Output of a DFT surrogate for known or invented materials (not simulated directly):

K2HfBr5Cl (space group I4mm) by ML-r2SCAN+rVV10 → hole effective mass 1.3 m_0
RaPtTeO6 (space group P312), erbium atom occupying a tellurium lattice site, in the growth that favours it most by ML-r2SCAN with HSE06 band edges (remark: further charges may be stable) → E_form (E_F at midgap) 3.1 eV
In0.125Al0.1875Ga0.6875N–Al0.8125Ga0.1875N heterointerface on a (10−10) GaN substrate by ML-HSE06+SOC (remark: this method failed a lab check) → valence-band edge of the first layer above that of the second layer 0.5 eV
MgTaN2 (space group I41/amd), neutral nitrogen vacancy, N-rich by ML-r2SCAN+rVV10 → defect formation enthalpy ΔH_f 3.5 eV
CaRa(CO3)2 (space group R-3) by ML-DFT-r2SCAN → effective mass of electrons 0.9 m_0
Rb5InI6 (space group C2/m) by ML-r2SCAN+rVV10 → effective mass of electrons 0.9 m_0
magnesium difluoride (space group P42/mnm), sulfur atom occupying a fluorine lattice site by ML-r2SCAN with HSE06 band edges (remark: further charges may be stable) → (0/-1) defect level above the top of the valence band 5.8 eV
Sr3V2S8 (space group R-3m), (0001) surface, from the bulk band edges by ML-DFT-HSE06 → E_vac − E_VBM 4.6 eV
Ag3SiF7 (space group Cm) by ML-DFT-HSE06 → ion-clamped dielectric constant 2.6
Sc2Rh3Si5 (space group Ibam) by ML-DFT-r2SCAN → bulk elastic modulus 163 GPa
monolayer Bi2Se3 on ZrSiSe by ML-r2SCAN+rVV10 → work of adhesion W_adh for rigid separation 0.3 J/m²
KTi2Ta6C4Se8 (space group P-3m1) by ML-DFT-r2SCAN → modulus of rigidity 29 GPa
LaMgAuP2 (space group P3m1), (0001) surface, from the bulk band edges by ML-DFT-r2SCAN → E_vac − E_VBM 3.8 eV
amorphous Si54Al36La10 oxynitride with 33% N by ML-DFT-r2SCAN (remark: a learned potential made the glass) → energy of formation (E_form) -2.4 eV per atom
In2SnF8 (space group Pnma) by ML-r2SCAN+rVV10 → modulus of rigidity 27 GPa
HgZnS2 (space group P-4m2), interstitial H by ML-DFT-HSE06 (remark: further charges may be stable) → (+1/0) defect level above the top of the valence band 1.6 eV
a-Ge0.89Y0.11O0.547N0.932 by ML-DFT-r2SCAN (remark: a learned potential made the glass) → zero-frequency dielectric constant 12
Mg0.125Zn0.875O–Al0.3125Ga0.6875N heterointerface on a (10−10) Mg0.3125Zn0.6875O substrate by ML-HSE06+SOC (remark: this method failed a lab check) → valence-band edge of the first layer above that of the second layer 0.1 eV
a-(SiO2)0.758(K2O)0.155(Na2O)0.087 by ML-r2SCAN+rVV10 (remark: a learned potential made the glass) → formation energy relative to the pure elements -2.8 eV per atom
NaScSe2 (space group P-1), arsenic atom occupying a selenium lattice site by ML-DFT-HSE06 (remark: further charges may be stable) → (0/-1) defect level above the top of the valence band 0.6 eV
Zr2Cu2Sn (space group Cmmm) by ML-DFT-r2SCAN → bare plasma frequency ω_pl 3.7 eV
Ca2N–BiOI monolayer interface by ML-r2SCAN+rVV10 → work of adhesion W_adh for rigid separation 1.4 J/m²
Li3BS3 (space group Pnma), P on S's site, in the growth that favours it most by ML-r2SCAN with HSE06 band edges (remark: further charges may be stable) → E_form (E_F at midgap) 2.6 eV
In0.1875Al0.0625Ga0.75As–InP heterointerface on a (001) GaAs substrate by ML-HSE06+SOC (remark: this method failed a lab check) → valence-band edge of the first layer above that of the second layer 0.3 eV